Estimates for ideal, clean interfaces

compound	functional	remark	result
Na2PtO2(001)/MgSb2O6(100) stack	ML-predicted r2SCAN+rVV10	-	ideal work of separation (W_sep) 1.5 J/m²
DyH2(110)/CsF(110) stack	ML-predicted r2SCAN+rVV10	this method failed a lab check: work of separation	ideal work of separation (W_sep) 0.5 J/m²
YB6(111)/VNi3(112) stack	ML-predicted r2SCAN+rVV10	-	ideal work of separation (W_sep) 3.5 J/m²
Ni(001) on KTaO3(110) (cubic perovskite structure)	ML-predicted r2SCAN+rVV10	this method failed a lab check: a work of adhesion's change between two substrates	separation work 1.3 J/m²
Ag(111)/HfSi(001) stack	ML-predicted r2SCAN+rVV10	-	ideal work of separation (W_sep) 2.3 J/m²
Pd3Sn(110)/Ba3V2O8(01-12) stack	ML-predicted r2SCAN+rVV10	this method failed a lab check: work of separation	ideal work of separation (W_sep) 0.9 J/m²
Pm-3m LiTl(100) on P63/mmc YSF(0001)	ML-predicted r2SCAN+rVV10	this method failed a lab check: work of separation	ideal work of separation (W_sep) 1.1 J/m²
Bi(0001)/Si-terminated RuSi(111) (caesium chloride type)	ML-predicted r2SCAN+rVV10	this method has passed no lab check, and failed one on pairs that react	separation work 0.9 J/m²
PdCu3(100)/CdCN2(01-12) stack	ML-predicted r2SCAN+rVV10	this method failed a lab check: work of separation	ideal work of separation (W_sep) 1.3 J/m²
I4/mmm MoSi2(110) on I41/amd YSi2(001)	ML-predicted r2SCAN+rVV10	-	ideal work of separation (W_sep) 2.5 J/m²
WSe2(0001)/LuPO4(100) stack	ML-predicted r2SCAN+rVV10	-	ideal work of separation (W_sep) 0.3 J/m²
ScB12(100)/BaO2(001) stack	ML-predicted r2SCAN+rVV10	this method failed a lab check: work of separation	ideal work of separation (W_sep) 4.3 J/m²